a-CoMoB (atomic ratio Co:Mo:B = 55:17:28)
functional: ML-r2SCAN
remark: a learned potential made the glass
formation energy: 0.0 eV/atom

amorphous Sn68Si19Hf13 oxide
functional: ML-r2SCAN+rVV10
remark: a learned potential made the glass
formation energy: -2.2 eV/atom

a-MoZrNb (atomic ratio Mo:Zr:Nb = 67:24:9)
functional: ML-r2SCAN
remark: a learned potential made the glass
formation energy: 0.2 eV/atom

melt-quenched amorphous Al$_{34.5}$Li$_{9.2}$O$_{56.3}$
functional: ML-r2SCAN+rVV10
remark: a learned potential made the glass
formation energy: -3.1 eV/atom

a-FeTaP (atomic ratio Fe:Ta:P = 89:6:5)
functional: ML-r2SCAN
remark: a learned potential made the glass
formation energy: 0.1 eV/atom

melt-quenched amorphous Hf–Mg–Si–O–N (29.7 at.% Hf, 6.4 at.% Mg, 4 at.% Si, 31.7 at.% O and 28.1 at.% N)
functional: ML-r2SCAN+rVV10
remark: a learned potential made the glass
formation energy: -2.6 eV/atom

melt-quenched amorphous Sn$_{20.7}$Al$_{13.9}$Si$_{1.1}$O$_{64.3}$
functional: ML-r2SCAN+rVV10
remark: a learned potential made the glass
formation energy: -2.3 eV/atom

melt-quenched amorphous W–Hf–O–N (23.2 at.% W, 8.1 at.% Hf, 34.3 at.% O and 34.3 at.% N)
functional: ML-r2SCAN+rVV10
remark: a learned potential made the glass
formation energy: -1.7 eV/atom

melt-quenched amorphous Hf$_{28.6}$La$_{3.5}$Mg$_{2.8}$O$_{65.2}$
functional: ML-r2SCAN+rVV10
remark: a learned potential made the glass
formation energy: -3.7 eV/atom

melt-quenched amorphous AlAgTe (atomic ratio Al:Ag:Te = 17:9:74)
functional: ML-r2SCAN+rVV10
remark: a learned potential made the glass
formation energy: -0.1 eV/atom

melt-quenched amorphous InCH (atomic ratio In:C:H = 22:71:7, density 2.901 g/cm³)
functional: ML-r2SCAN+rVV10
remark: a learned potential made the glass
formation energy: 0.5 eV/atom

melt-quenched amorphous Ga$_{15.6}$In$_{13}$Sn$_{9.5}$O$_{61.9}$
functional: ML-r2SCAN+rVV10
remark: a learned potential made the glass
formation energy: -1.9 eV/atom

amorphous In40Zn39Ga21 oxide
functional: ML-r2SCAN+rVV10
remark: a learned potential made the glass
formation energy: -1.7 eV/atom

melt-quenched amorphous Hf$_{31}$Te$_{2.3}$O$_{66.7}$
functional: ML-r2SCAN+rVV10
remark: a learned potential made the glass
formation energy: -3.6 eV/atom

melt-quenched amorphous BC:H (45 at.% B, 44 at.% C and 11 at.% H, density 1.824 g/cm³)
functional: ML-r2SCAN+rVV10
remark: a learned potential made the glass
formation energy: 0.3 eV/atom

melt-quenched amorphous CoPN (atomic ratio Co:P:N = 56:23:21)
functional: ML-r2SCAN
remark: a learned potential made the glass
formation energy: -0.1 eV/atom

a-CoNbB (atomic ratio Co:Nb:B = 73:15:12)
functional: ML-r2SCAN
remark: a learned potential made the glass
formation energy: 0.0 eV/atom

amorphous Cu50Ni50 oxide
functional: ML-r2SCAN+rVV10
remark: a learned potential made the glass
formation energy: -1.1 eV/atom

melt-quenched amorphous Zn$_{25.4}$In$_{15.4}$Ta$_{3.1}$O$_{56.1}$
functional: ML-r2SCAN+rVV10
remark: a learned potential made the glass
formation energy: -1.8 eV/atom

melt-quenched amorphous LaTeS (atomic ratio La:Te:S = 11:61:28)
functional: ML-r2SCAN+rVV10
remark: a learned potential made the glass
formation energy: -0.3 eV/atom

melt-quenched amorphous GaGeAsTe (atomic ratio Ga:Ge:As:Te = 26:14:9:51)
functional: ML-r2SCAN+rVV10
remark: a learned potential made the glass
formation energy: -0.1 eV/atom

melt-quenched amorphous AsTeSe (atomic ratio As:Te:Se = 31:55:14)
functional: ML-r2SCAN+rVV10
remark: a learned potential made the glass
formation energy: 0.1 eV/atom

melt-quenched amorphous SiTeS (atomic ratio Si:Te:S = 30:8:62)
functional: ML-r2SCAN+rVV10
remark: a learned potential made the glass
formation energy: -0.5 eV/atom

melt-quenched amorphous Nb$_{22}$Ti$_{7.7}$O$_{70.3}$
functional: ML-r2SCAN+rVV10
remark: a learned potential made the glass
formation energy: -2.9 eV/atom

amorphous Si37B36Al22Sr5 oxide
functional: ML-r2SCAN+rVV10
remark: a learned potential made the glass
formation energy: -2.9 eV/atom

melt-quenched amorphous Si$_{26.9}$Ba$_{6.5}$Al$_{2.5}$O$_{64.1}$
functional: ML-r2SCAN+rVV10
remark: a learned potential made the glass
formation energy: -3.1 eV/atom

amorphous Hf82Nb18 oxynitride with 59% N
functional: ML-r2SCAN+rVV10
remark: a learned potential made the glass
formation energy: -2.4 eV/atom

amorphous Si59As19Al14Ba8 oxide
functional: ML-r2SCAN+rVV10
remark: a learned potential made the glass
formation energy: -2.8 eV/atom

melt-quenched amorphous In$_{25.3}$La$_{8.7}$Zn$_{7.5}$O$_{58.5}$
functional: ML-r2SCAN+rVV10
remark: a learned potential made the glass
formation energy: -2.2 eV/atom

amorphous Al54Si36Mg10 oxide
functional: ML-r2SCAN+rVV10
remark: a learned potential made the glass
formation energy: -3.1 eV/atom

melt-quenched amorphous AsTeSe (atomic ratio As:Te:Se = 9:9:82)
functional: ML-r2SCAN+rVV10
remark: a learned potential made the glass
formation energy: 0.1 eV/atom

amorphous La63Ba37 oxynitride with 20% N
functional: ML-r2SCAN+rVV10
remark: a learned potential made the glass
formation energy: -2.8 eV/atom